A machine-learned model estimated all of the following values to approximate the stated functional; they are not calculations or measurements. Some random noise has been added.

Surrogate HSE06 puts the incremental interstitial binding energy for the dopant-decorated vacancy Ga2V in Ge after capturing one Zn atom in an interstitial position (remark: all defects neutral) at about 3.5 eV.
This section concerns an interface between amorphous HfSiO4 and Si(001) containing interstitial Au (remark: an idealized interface; a learned potential made the glass), whose dopant segregation energy (positive if the dopant prefers the semiconductor interior to every interface site) in surrogate r2SCAN is -1.0 eV.
Note that the surrogate HSE06 pair stabilization energy (energy saved by combining two neutral defects into a neutral complex) for the vanadium interstitial as a nearest neighbour of N at a site normally held by As in InGaAs2 (P-4m2) is 1.6 eV.
The surrogate r2SCAN+rVV10 relaxed separation energy per unit area for the interface between Pb(111) and V-ended 211 MAX-type V2AlC(0001) containing N at an areal density of 10.7 nm^-2 (remark: this method has passed no lab check, and failed one on pairs that react) is about 1.3 J/m2.
At the surrogate r2SCAN+rVV10 level, the relaxed interfacial work of separation for Bi(0001) on wurtzite-type GaN(10-10) with 0.57 ML of H trapped beneath the film (remark: this method failed its lab check) is 0.5 J/m2.
Note that the surrogate r2SCAN segregation energy (final minus initial energy as the dopant leaves the semiconductor interior for the best interface site) for an interstitial Mn atom at an interface site in the amorphous La0.8Si0.2O1.6/Si(001) stack (remark: an idealized interface; a learned potential made the glass) is about 0.2 eV.
We report the surrogate r2SCAN work of separation (relaxed, with the impurity staying on whichever surface gives the lower energy) for CaWO4(001) (scheelite structure) covered first with Cl at a dose of 2.4e14 cm^-2 and then with Ir(111) (remark: not checked against measurements) as 0.11 J/m².
The surrogate r2SCAN number for the dopant segregation energy (best interface site relative to the semiconductor interior, negative if the interface is preferred) of the Be-on-Si substitution at an interface site in the amorphous Y2O3/Si(001) stack (remark: an idealized interface; a learned potential made the glass) is -1.02 eV.
Question: For Sn substituting for Si placed at the Pt2Si-on-Si(110) interface (remark: an idealized interface), what is the best-site segregation energy in surrogate r2SCAN? Answer: -0.8 eV.
Within surrogate HSE06, the defect-pair binding energy for the 1NN complex of one Au atom in an interstitial position with the Au_i defect in SiGe, ordered as zinc blende (the real alloy is random) (remark: all defects neutral) comes to 1.1 eV.
For the Nb(110)/HfSi2(111) (C49 structure) boundary decorated with S impurities at 2.6e14 cm⁻² (remark: this method has passed no lab check, and failed one on pairs that react), the work of adhesion (energy per area to part the interface into relaxed surfaces, leaving the impurity where the energy is lower) at the surrogate r2SCAN+rVV10 level of theory is 2.6 J/m2.
If surrogate HSE06 is used for Si (Fd-3m) containing substitutional Cr and an interstitial Na atom as nearest neighbours, the resulting association energy (energy released on pairing, with all species neutral) is 2.0 eV.
The entry for the H interstitial adjacent to an extra B atom between lattice sites in bulk 2H-WS2 records the surrogate HSE06 binding energy (separated minus paired, all defects neutral) as 1.7 eV.
